Surrogate-model predictions

- cubic MgRh2O4(110)/rhombohedral CuAlO2(01-12): ML-predicted r2SCAN+rVV10 work of separation 1.5 J/m²